About these data: all values are estimated by a machine-learned model of the named method and are neither calculated nor measured. Some random noise has been added.

What does surrogate r2SCAN give for the interfacial segregation energy (energy at the preferred interface site, taking the semiconductor interior as zero) of the Pd interstitial at the Si(110) face beneath a layer of Yb (remark: an idealized interface)? -2.23 eV.
The surrogate r2SCAN functional places the segregation energy per atom (most stable interface position minus a position inside the semiconductor) for an interface between ZrB12 and Si(110) containing an extra Ag atom between lattice sites (remark: an idealized interface) at -1.3 eV.
Within surrogate r2SCAN, the dopant segregation energy for the CaSi/Si(110) heterointerface hosting substitutional S (remark: an idealized interface) comes to -2.1 eV.
The interfacial dopant segregation energy obtained with surrogate r2SCAN for an extra Mo atom between lattice sites where SrSi meets SiGe(110) (remark: an idealized interface) is -1.5 eV.
The surrogate r2SCAN data give the interface segregation energy (lowest-energy interface site minus semiconductor bulk site) for the Ir/Si(100) interface with an extra Fe atom between lattice sites (remark: an idealized interface) as -2.52 eV.
With surrogate r2SCAN, the dopant segregation energy (best interface site relative to the semiconductor interior, negative if the interface is preferred) for Be on a host lattice site at the interface of Ni3Ge on Si(111) (remark: an idealized interface) is -1.9 eV.
The surrogate r2SCAN interface segregation energy (lowest-energy interface site minus semiconductor bulk site) for Au at an interstitial site placed at the Cd (hcp)-on-Ge(100) interface (remark: an idealized interface) is about -2.6 eV.
Note on an interstitial Al atom in the interfacial region of Mo3Ge/Si(100) (remark: an idealized interface): interface segregation energy (referenced to the dopant inside the semiconductor, negative if the best interface site attracts it) with surrogate r2SCAN is -3.0 eV.
Modelling one Ti atom in an interstitial position at an interface site in the PtGe/Si(100) stack (remark: an idealized interface) with surrogate r2SCAN, one finds that the minimum segregation energy (interface minus semiconductor interior, at the most favourable site) is -1.80 eV.
For reference, the surrogate r2SCAN dopant segregation energy (positive if the dopant prefers the semiconductor interior to every interface site) for an interstitial H atom where Cu meets Ge(110) (remark: an idealized interface) is -1.0 eV.
In the case of Ti at an interstitial site located at the Si(100)/Ta2Ni (relaxed from COD 1524530) boundary (remark: an idealized interface), the segregation energy (energy change on moving the dopant from inside the semiconductor to its most stable interface site) from surrogate r2SCAN is about -1.56 eV.
Surrogate r2SCAN bulk-to-interface segregation energy for a substitutional Bi atom placed at the Be-on-Ge(110) interface (remark: an idealized interface): -0.7 eV.
The surrogate r2SCAN functional places the solute segregation energy (energy with the dopant at its preferred interface site less that with it in the semiconductor) for Ga on the Si sublattice at the interface of Ni3B (relaxed from COD 8102955) on SiGe(110) (remark: an idealized interface) at -0.65 eV.
Density functional theory with surrogate r2SCAN puts the best-site segregation energy (interface minus semiconductor interior) for the Pt_i defect sitting between the HfGe film and the Si(100) surface (remark: an idealized interface) at about -2.94 eV.
For reference, the surrogate r2SCAN bulk-to-interface transfer energy (dopant energy at the best interface site minus that in the semiconductor) for a substitutional Ge atom sitting between the Ti3Cu4 (relaxed from COD 1525233) film and the Si(100) surface (remark: an idealized interface) is 0.2 eV.
The table lists the surrogate r2SCAN dopant segregation energy for one Pt atom in an interstitial position at the Si(111) face beneath a layer of Zr5Si3 (remark: an idealized interface) as -2.11 eV.
